| compound | method | remark | Young's modulus [GPa] |
|---|---|---|---|
| a-(Ga2O3)0.802(BaO)0.198 | ML-r2SCAN+rVV10 | a learned potential made the glass | 95 |
| a-(SiO2)0.734(La2O3)0.139(Al2O3)0.127 | ML-r2SCAN+rVV10 | a learned potential made the glass | 75 |
| a-(Ga2O3)0.72(P2O5)0.16(Nb2O5)0.12 | ML-r2SCAN+rVV10 | a learned potential made the glass | 83 |
| a-(SiO2)0.94(WO3)0.06 | ML-r2SCAN+rVV10 | a learned potential made the glass | 64 |
| a-Li29S71 | ML-r2SCAN+rVV10 | a learned potential made the glass | 21.8 |
| amorphous Ti77La17Ta6 oxide | ML-r2SCAN+rVV10 | a learned potential made the glass | 113 |
| a-Si0.79Ti0.12Ba0.09O0.82N0.727 | ML-r2SCAN+rVV10 | a learned potential made the glass | 124 |
| Al79Ca14P7 metallic glass | ML-DFT (r2SCAN) | a learned potential made the glass; the modulus is about 15% above a fully relaxed glass's | 70 |
| amorphous As22Ge51Se27 | ML-r2SCAN+rVV10 | a learned potential made the glass | 43.0 |
| a-(TeO2)0.56(GeO2)0.44 | ML-r2SCAN+rVV10 | a learned potential made the glass | 50.0 |
| a-Ta0.74Pb0.17B0.09O0.551N1.069 | ML-r2SCAN+rVV10 | a learned potential made the glass | 115 |
| amorphous C39H56Zr5 at 1.590 g/cm³ | ML-r2SCAN+rVV10 | a learned potential made the glass | 52.4 |